Estimates for ideal, clean interfaces

With ML-predicted r2SCAN+rVV10, we obtain for AgAlTe₂(110) [I-42d]/Rb₂ZnCl₄(010) [Pnma] an interfacial work of separation of 0.39 J m⁻².
Calculations on P6/mmm TaB2(0001) on P63/mmc Zn(0001) with ML-predicted r2SCAN+rVV10 yield an interfacial work of separation of 3.34 J m⁻².
Calculations on HgPo(100) [Fm-3m]/YB₂(10-11) [P6/mmm] with ML-predicted r2SCAN+rVV10 yield an interfacial work of separation of 1.96 J m⁻².
Calculations on Ni(111) on TiO2(110) (brookite structure) with ML-predicted r2SCAN+rVV10 (remark: this method failed a lab check: a work of adhesion's change between two substrates) yield an interfacial work of separation of 1.11 J m⁻².
With ML-predicted r2SCAN+rVV10, we obtain for P63mc MoN(10-10) on P6/mmm YbSi2(11-21) an interfacial work of separation of 2.63 J m⁻².
Calculations on Pd(111) on MgWO4(−111) (wolframite structure) with ML-predicted r2SCAN+rVV10 (remark: this method failed a lab check: a work of adhesion's change between two substrates) yield an interfacial work of separation of 0.96 J m⁻².
With ML-predicted r2SCAN+rVV10, we obtain for MgPd(111) [Pm-3m]/VTc(110) [Pm-3m] an interfacial work of separation of 3.52 J m⁻².
Calculations on Pm-3m Sc3InN(110) on Fm-3m TaN(100) with ML-predicted r2SCAN+rVV10 yield an interfacial work of separation of 1.97 J m⁻².
Calculations on BiNbO₄(100) [Pnna]/CaNb₂O₄(010) [Pbcm] with ML-predicted r2SCAN+rVV10 yield an interfacial work of separation of 1.63 J m⁻².
Calculations on VP(10-10) [P6₃/mmc]/TaB₂(10-12) [P6/mmm] with ML-predicted r2SCAN+rVV10 yield an interfacial work of separation of 2.7 J m⁻².
Calculations on R-3c NdAlO3(01-12) on Pnma Sb2S3(100) with ML-predicted r2SCAN+rVV10 yield an interfacial work of separation of 0.72 J m⁻².
With ML-predicted r2SCAN+rVV10, we obtain for TaGe₂(10-11) [P6₂22]/MoP(10-11) [P-6m2] an interfacial work of separation of 2.96 J m⁻².
With ML-predicted r2SCAN+rVV10, we obtain for TmAu(110) [Pm-3m]/TiSi₂(021) [Cmcm] an interfacial work of separation of 2.63 J m⁻².
With ML-predicted r2SCAN+rVV10, we obtain for LaCu₂(10-11) [P6/mmm]/TaN(100) [Fm-3m] an interfacial work of separation of 1.8 J m⁻².
With ML-predicted r2SCAN+rVV10, we obtain for HoS(100) [Fm-3m]/Pd₄S(001) [P-42₁c] an interfacial work of separation of 2.53 J m⁻².
Calculations on IrSi(011) [Pnma]/TlBiS₂(0001) [R-3m] with ML-predicted r2SCAN+rVV10 (remark: this method failed a lab check: work of separation) yield an interfacial work of separation of 0.54 J m⁻².
Calculations on Ni(001)/TaN-ended ε-Fe2N-type Ta₂N(10−11) with ML-predicted r2SCAN+rVV10 (remark: this method has passed no lab check, and failed one on pairs that react) yield an interfacial work of separation of 3.57 J m⁻².
Calculations on ZnSnP₂(110) [I-42d]/InGaP₂(112) [P-4m2] [zincblende (110)] with ML-predicted r2SCAN+rVV10 yield an interfacial work of separation of 1.87 J m⁻².
With ML-predicted r2SCAN+rVV10, we obtain for LiBr(110) [Fm-3m]/Ca₂Nb₂O₇(110) [Fd-3m] an interfacial work of separation of 0.56 J m⁻².
Calculations on Fm-3m NaBr(100) on C2/m GaTe(20-1) with ML-predicted r2SCAN+rVV10 yield an interfacial work of separation of 0.15 J m⁻².
Calculations on Ti₅Se₄(110) [I4/m]/Bi₂O₃(010) [P2₁/c] with ML-predicted r2SCAN+rVV10 (remark: this method failed a lab check: work of separation) yield an interfacial work of separation of 0.95 J m⁻².
With ML-predicted r2SCAN+rVV10, we obtain for P6/mmm BaAg5(10-10) on Fm-3m VN(100) an interfacial work of separation of 1.2 J m⁻².
With ML-predicted r2SCAN+rVV10, we obtain for R-3c Ni3C(11-23) on P6/mmm ThNi2(0001) an interfacial work of separation of 4.3 J m⁻².
Calculations on LaMg₃(110) [Fm-3m]/Fe₃C(010) [Pnma] with ML-predicted r2SCAN+rVV10 yield an interfacial work of separation of 2.35 J m⁻².
Calculations on ZnTe(110) [F-43m]/ZrCoBi(110) [F-43m] with ML-predicted r2SCAN+rVV10 yield an interfacial work of separation of 1.73 J m⁻².
Calculations on Fd-3m LiGa(110) on I-42d CdSnAs2(110) with ML-predicted r2SCAN+rVV10 (remark: this method failed a lab check: work of separation) yield an interfacial work of separation of 1.57 J m⁻².
Calculations on V₆C₅(0001) [P3₁12]/ZrRu(111) [Pm-3m] with ML-predicted r2SCAN+rVV10 yield an interfacial work of separation of 4.45 J m⁻².
With ML-predicted r2SCAN+rVV10, we obtain for Pt₃Sn(111)/Sr-ended orthorhombic perovskite-type SrZrO₃(010) (remark: this method failed a lab check: a work of adhesion's change between two substrates) an interfacial work of separation of 1.15 J m⁻².
With ML-predicted r2SCAN+rVV10, we obtain for PdCoO₂(01-12) [R-3m]/Te(10-10) [P3₁21] (remark: this method failed a lab check: work of separation) an interfacial work of separation of 0.8 J m⁻².
With ML-predicted r2SCAN+rVV10, we obtain for Pm-3m TiIr3(110) on Fm-3m Pd(100) an interfacial work of separation of 4.89 J m⁻².
With ML-predicted r2SCAN+rVV10, we obtain for Fm-3m Cu(111) on C2/c Cu6Sn5(110) an interfacial work of separation of 2.42 J m⁻².
Calculations on YRh₂(100) [Fd-3m]/Ni(110) [Fm-3m] with ML-predicted r2SCAN+rVV10 yield an interfacial work of separation of 3.4 J m⁻².